Surrogate-model predictions for possibly hypothetical materials:

Task: estimate the ML-DFT (r2SCAN) result for LaTiZn7Mo2 (space group P3m1, #156).
Answer: ρλ 23.7 ×10⁻¹⁶ Ω m²

Q: What does ML-DFT (r2SCAN) give for CaFeCoSi2 (space group I-4m2, #119)?
A: The ρλ is 19.9 ×10⁻¹⁶ Ω m².

Task: estimate the ML-DFT (r2SCAN) result for CaAg2In (space group P63/mmc).
Answer: ρλ 13.1 ×10⁻¹⁶ Ω m²

Task: estimate the ML-DFT (r2SCAN) result for La2Cu4PtSn3 (space group P-4m2, #115).
Answer: ρλ 17.8 ×10⁻¹⁶ Ω m²

Q: What does ML-DFT (r2SCAN) give for Ti3FeGe2As2 (space group P3m1, #156)?
A: The ρλ is 30.3 ×10⁻¹⁶ Ω m².

Q: What does ML-DFT (r2SCAN) give for ZrSc2Fe3Pd18 (space group R-3m)?
A: The ρλ is 22.2 ×10⁻¹⁶ Ω m².

Q: What does ML-DFT (r2SCAN) give for ScRh4 (space group I4/m, #87)?
A: The ρλ is 11.2 ×10⁻¹⁶ Ω m².

Q: What does ML-DFT (r2SCAN) give for Pd2Au6Ga (space group C2/m, #12)?
A: The ρλ is 11.7 ×10⁻¹⁶ Ω m².

Q: What does ML-DFT (r2SCAN) give for Zn12Fe4SnBi3Ir2 (space group Pmmm)?
A: The ρλ is 31.4 ×10⁻¹⁶ Ω m².

Q: What does ML-DFT (r2SCAN) give for ScRh3Si7 (space group R-3c, #167)?
A: The ρλ is 94 ×10⁻¹⁶ Ω m².

Task: estimate the ML-DFT (r2SCAN) result for V6Mn5Ir (space group Immm, #71).
Answer: ρλ 13.5 ×10⁻¹⁶ Ω m²

Q: What does ML-DFT (r2SCAN) give for SiRh6C5 (space group C2/m, #12)?
A: The ρλ is 19.1 ×10⁻¹⁶ Ω m².